ML SnSe supported on 1T-TaSe2 / ML-r²SCAN+rVV10 with HSE06 band edges (remark: this method failed a lab check) / φ_Bn: 1.45 eV
ML HfS2 supported on Ti(10-11) / ML-r²SCAN+rVV10 with HSE06 band edges (remark: this method failed a lab check) / φ_Bn: 0.54 eV
ML phosphorene supported on Mo(110) / ML-r²SCAN+rVV10 with HSE06 band edges (remark: this method failed a lab check) / φ_Bn: 0.61 eV
ML Bi2Te3 supported on VTe2 / ML-r²SCAN+rVV10 with HSE06 band edges (remark: this method failed a lab check) / φ_Bn: -0.18 eV
monolayer BiOCl on TaN(110) / ML-r²SCAN+rVV10 with HSE06 band edges (remark: this method failed a lab check) / φ_Bn: -0.07 eV
ML MoSe2 supported on TiS2 / ML-r²SCAN+rVV10 with HSE06 band edges (remark: this method failed a lab check) / φ_Bn: 1.73 eV
ML ZrS3 supported on TiTe2 / ML-r²SCAN+rVV10 with HSE06 band edges (remark: this method failed a lab check) / φ_Bn: 0.34 eV
ML MoSSe (S side down) supported on Ir(110) / ML-r²SCAN+rVV10 with HSE06 band edges (remark: this method failed a lab check) / φ_Bn: 0.74 eV
ML SnO supported on HfTe2 / ML-r²SCAN+rVV10 with HSE06 band edges (remark: this method failed a lab check) / φ_Bn: 2.63 eV
ML WSSe (S side down) supported on Os(0001) / ML-r²SCAN+rVV10 with HSE06 band edges (remark: this method failed a lab check) / φ_Bn: 0.65 eV
ML phosphorene supported on ZrN(100) / ML-r²SCAN+rVV10 with HSE06 band edges (remark: this method failed a lab check) / φ_Bn: 0.12 eV
ML antimonene supported on PtTe / ML-r²SCAN+rVV10 with HSE06 band edges (remark: this method failed a lab check) / φ_Bn: 1.11 eV
ML α-In2Se3 (tetrahedral In down) supported on Ca2N / ML-r²SCAN+rVV10 with HSE06 band edges (remark: this method failed a lab check) / φ_Bn: 0.28 eV
ML MoSSe (Se side down) supported on Ru(11-20) / ML-r²SCAN+rVV10 with HSE06 band edges (remark: this method failed a lab check) / φ_Bn: 1.02 eV
monolayer phosphorene on Cd(10-10) / ML-r²SCAN+rVV10 with HSE06 band edges (remark: this method failed a lab check) / φ_Bn: 0.32 eV
monolayer ZrS3 on Pb(110) / ML-r²SCAN+rVV10 with HSE06 band edges (remark: this method failed a lab check) / φ_Bn: 0.06 eV
ML WSSe (Se side down) supported on Rh(111) / ML-r²SCAN+rVV10 with HSE06 band edges (remark: this method failed a lab check) / φ_Bn: 1.14 eV
ML WSe2 supported on Au(100) / ML-r²SCAN+rVV10 with HSE06 band edges (remark: this method failed a lab check) / φ_Bn: 0.93 eV
ML PbI2 supported on HfTe2 / ML-r²SCAN+rVV10 with HSE06 band edges (remark: this method failed a lab check) / φ_Bn: 0.64 eV
ML PdSe2 supported on TiN(100) / ML-r²SCAN+rVV10 with HSE06 band edges (remark: this method failed a lab check) / φ_Bn: 0.66 eV
ML HfSe2 supported on TiN(100) / ML-r²SCAN+rVV10 with HSE06 band edges (remark: this method failed a lab check) / φ_Bn: 0.14 eV
ML MoSi2N4 supported on NbS2 / ML-r²SCAN+rVV10 with HSE06 band edges (remark: this method failed a lab check) / φ_Bn: 2.00 eV
monolayer Sb2Te3 on Mg(0001) / ML-r²SCAN+rVV10 with HSE06 band edges (remark: this method failed a lab check) / φ_Bn: -0.42 eV
ML h-BN supported on Tl(0001) / ML-r²SCAN+rVV10 with HSE06 band edges (remark: this method failed a lab check) / φ_Bn: 2.17 eV